{"formula": "Cd0.0625Mg0.9375Se0.6875Te0.3125/In0.375Al0.625As0.875Sb0.125 heterojunction, pseudomorphic on InP(110)", "xc": "ML-HSE06+SOC", "estimated energy gap of the first layer [eV]": 2.55}
{"formula": "In0.1875Ga0.8125As0.3125P0.6875/AlP heterojunction, pseudomorphic on GaAs(001)", "xc": "ML-HSE06+SOC", "estimated energy gap of the first layer [eV]": 1.75}
{"formula": "AlPSb (Sb content 93.75%)/In0.25Al0.1875Ga0.5625Sb heterojunction, pseudomorphic on InAs(001)", "xc": "ML-HSE06+SOC", "estimated energy gap of the first layer [eV]": 1.43}
{"formula": "SiGe (Ge content 28.125%)/SiSn (Sn content 3.125%) heterojunction, pseudomorphic on Ge(001)", "xc": "ML-HSE06+SOC", "estimated energy gap of the first layer [eV]": 0.55}
{"formula": "Al0.0625Ga0.9375As0.5625Sb0.4375/Hg0.1875Cd0.125Mg0.6875Se heterojunction, pseudomorphic on Zn0.5625Cd0.4375Se(001)", "xc": "ML-HSE06+SOC", "estimated energy gap of the first layer [eV]": 0.84}
{"formula": "AlGaSb (Al content 12.5%)/MgSeTe (Te content 31.25%) heterojunction, pseudomorphic on GaSb(001)", "xc": "ML-HSE06+SOC", "estimated energy gap of the first layer [eV]": 0.72}
{"formula": "ZnSTe (Te content 93.75%)/InAs heterojunction, pseudomorphic on GaSb(001)", "xc": "ML-HSE06+SOC", "estimated energy gap of the first layer [eV]": 1.84}
{"formula": "InAlN (In content 37.5%)/AlGaN (Al content 62.5%) heterojunction, pseudomorphic on AlN(0001)", "xc": "ML-HSE06+SOC", "estimated energy gap of the first layer [eV]": 2.58}
{"formula": "In0.1875Ga0.8125As0.6875Sb0.3125/In0.125Ga0.875As0.6875Sb0.3125 heterojunction, pseudomorphic on InP(001)", "xc": "ML-HSE06+SOC", "estimated energy gap of the first layer [eV]": 0.56}
{"formula": "Hg0.375Cd0.125Mg0.5Te/HgMgTe (Hg content 43.75%) heterojunction, pseudomorphic on In0.875Ga0.125Sb(001)", "xc": "ML-HSE06+SOC", "estimated energy gap of the first layer [eV]": 1.31}
{"formula": "GaAsP (P content 18.75%)/InAlAs (In content 37.5%) heterojunction, pseudomorphic on AlAs(110)", "xc": "ML-HSE06+SOC", "estimated energy gap of the first layer [eV]": 1.40}
{"formula": "GaAsP (P content 12.5%)/Cd0.0625Mg0.9375S0.5625Se0.4375 heterojunction, pseudomorphic on In0.3125Al0.6875P(001)", "xc": "ML-HSE06+SOC", "estimated energy gap of the first layer [eV]": 1.52}
{"formula": "Al0.875Ga0.125As0.75Sb0.25/InAsP (P content 62.5%) heterojunction, pseudomorphic on GaSb(001)", "xc": "ML-HSE06+SOC", "estimated energy gap of the first layer [eV]": 1.03}
{"formula": "In0.875Ga0.125As/In0.5Al0.3125Ga0.1875As on GaSb(001)", "xc": "ML-HSE06+SOC", "estimated energy gap of the first layer [eV]": 0.236}
{"formula": "GaAsSb (Sb content 12.5%)/InAs heterojunction, pseudomorphic on In0.375Al0.625As(001)", "xc": "ML-HSE06+SOC", "estimated energy gap of the first layer [eV]": 0.72}
{"formula": "Al0.875Ga0.125As0.4375P0.5625/In0.4375Al0.3125Ga0.25P heterojunction, pseudomorphic on GaAs(001)", "xc": "ML-HSE06+SOC", "estimated energy gap of the first layer [eV]": 1.89}
{"formula": "In0.375Ga0.625As0.875Sb0.125/In0.3125Al0.6875As0.125Sb0.875 heterojunction, pseudomorphic on InP(001)", "xc": "ML-HSE06+SOC", "estimated energy gap of the first layer [eV]": 0.492}
{"formula": "In0.375Ga0.625As0.875Sb0.125/Al0.5Ga0.5As0.3125Sb0.6875 on In0.75Al0.25As(001)", "xc": "ML-HSE06+SOC", "estimated energy gap of the first layer [eV]": 0.346}
{"formula": "InGaN (In content 31.25%)/AlGaN (Al content 43.75%) heterojunction, pseudomorphic on GaN(0001)", "xc": "ML-HSE06+SOC", "estimated energy gap of the first layer [eV]": 1.98}
{"formula": "InAlAs (In content 68.75%)/In0.5Ga0.5P0.5Sb0.5 heterojunction, pseudomorphic on In0.27Ga0.73As(110)", "xc": "ML-HSE06+SOC", "estimated energy gap of the first layer [eV]": 1.04}
{"formula": "GaPSb (Sb content 25%)/InAlAs (In content 25%) heterojunction, pseudomorphic on GaSb(001)", "xc": "ML-HSE06+SOC", "estimated energy gap of the first layer [eV]": 0.355}
{"formula": "In0.75Ga0.25As0.75P0.25/ZnMgSe (Zn content 18.75%) heterojunction, pseudomorphic on GaSb(001)", "xc": "ML-HSE06+SOC", "estimated energy gap of the first layer [eV]": 0.388}
{"formula": "InAs0.25P0.75/In0.375Ga0.625As0.375Sb0.625 on GaSb(110)", "xc": "ML-HSE06+SOC", "estimated energy gap of the first layer [eV]": 0.62}
{"formula": "InAsP (P content 75%)/SiGe (Ge content 3.125%) heterojunction, pseudomorphic on Si0.5Ge0.5(001)", "xc": "ML-HSE06+SOC", "estimated energy gap of the first layer [eV]": 1.02}